Estimates only: a machine-learned model predicted what each named method would give, and no value below is a calculation or measurement. Some random noise has been added.

Based on estimated HSE06, the pair binding strength (energy by which the neutral pair lies below its separate neutral constituents) for SiGe with La occupying one Si site sitting right next to one C atom in place of a host Ge atom is estimated at 1.8 eV.
When the Co_i defect at the interface between CoSi2 and Ge(001) (remark: an idealized interface) is treated with estimated r2SCAN, the bulk-to-interface transfer energy (dopant energy at the best interface site minus that in the semiconductor) is -3.0 eV.
For a system consisting of the Sc3Si5/SiGe(110) interface with the Sn-on-Si substitution (remark: an idealized interface), the estimated r2SCAN interfacial segregation energy (energy at the preferred interface site, taking the semiconductor interior as zero) is -0.70 eV.
The best-site segregation energy for the Y5Ge3/Si(001) interface with Sb substituting for Si (remark: an idealized interface), according to estimated r2SCAN, is -1.16 eV.
The estimated HSE06 pair dissociation energy (energy needed to split the neutral pair into isolated neutral defects) for the In_W substitutional defect with substitutional Bi on the S site as its nearest neighbour in monolayer WS2 is 0.6 eV.
For an extra Ag atom between lattice sites next to W occupying one Si site in SiGe (F-43m), the pair binding strength (energy by which the neutral pair lies below its separate neutral constituents) at the estimated HSE06 level of theory is about 1.4 eV.
The estimated HSE06 prediction for the interstitial-to-cluster binding energy of germanium containing the Ti interstitial attached to a vacancy with two Bi on neighbouring lattice sites (remark: all defects neutral) is about 1.8 eV.
Within the estimated HSE06 approximation, the neutral binding energy (referenced to the two isolated neutral defects, positive if pairing is favoured) for a single Hf interstitial paired with the Ni_i defect at nearest-neighbour distance in SrTiO3 takes the value 0.2 eV.
Note that the estimated HSE06 defect-pair binding energy for a substitutional Sr atom directly beside vanadium on a host lattice site in germanium (remark: all defects neutral) is 2.3 eV.
Evaluating the neutral-pair binding energy (positive when the pair is more stable than its separate neutral parts) for the nearest-neighbour configuration of interstitial Li and interstitial Ti in germanium with estimated HSE06 gives about 0.73 eV.
As for Al(111) bonded to Ti-ended TiB2(0001) (aluminium diboride structure) with 9.0 O atoms per square nanometre in between (remark: not checked against measurements), the work of separation (relaxed, with the impurity staying on whichever surface gives the lower energy) with estimated r2SCAN comes out at 1.77 J/m².
Result for one Nb atom in an interstitial position added to a vacant site bordered by three Ga in substitutional positions in Si (Fd-3m) (remark: all defects neutral), estimated HSE06 level, interstitial trapping energy: 1.9 eV.
Applied to vanadium at an interstitial site paired with the Cd-on-Si substitution at nearest-neighbour distance in SiGe, estimated HSE06 gives the neutral-pair binding energy as 1.86 eV.
